# Surrogate-model predictions for materials that may not exist (not first-principles results)

Be2MoWO8 in P21 by ML-r2SCAN -> total magnetic moment per atom 0.00 Bohr magnetons per atom
barium manganese tungstate in Fm-3m by ML-r2SCAN+U -> total magnetic moment per atom 0.00 Bohr magnetons per atom
Cu$_{16}$Zn$_7$SnSi$_8$Te$_{16}$S$_{16}$ in P2, no. 3 by ML-r2SCANh -> total magnetic moment per atom 0.00 Bohr magnetons per atom
Al8Ge4Te3Se in P4/ncc by ML-r2SCAN+rVV10 -> total magnetic moment per atom 0.00 Bohr magnetons per atom
CaIn$_2$As$_2$ in P6$_3$/mmc, no. 194 by ML-r2SCAN -> total magnetic moment per atom 0.00 Bohr magnetons per atom
TlBiHg$_4$Se$_4$ in F$\bar{4}$3m, no. 216 by ML-r2SCAN+rVV10 -> total magnetic moment per atom 0.00 Bohr magnetons per atom
B2O3 in P-421c by ML-r2SCANh -> total magnetic moment per atom 0.00 Bohr magnetons per atom
Ba6AlZn2Ga9 in I422 by ML-r2SCAN -> total magnetic moment per atom 0.00 Bohr magnetons per atom
RuPd$_{15}$Si$_8$ in F$\bar{4}$3m, no. 216 by ML-PBEsol -> total magnetic moment per atom 0.00 Bohr magnetons per atom
Be$_6$Zn$_3$Ga$_6$Sb$_4$P$_8$ in P$\bar{1}$, no. 2 by ML-r2SCAN -> total magnetic moment per atom 0.00 Bohr magnetons per atom
La13Mg2 in C2/m by ML-r2SCAN -> total magnetic moment per atom 0.00 Bohr magnetons per atom
ZnAl$_2$SnP$_4$ in I$\bar{4}$, no. 82 by ML-r2SCAN -> total magnetic moment per atom 0.00 Bohr magnetons per atom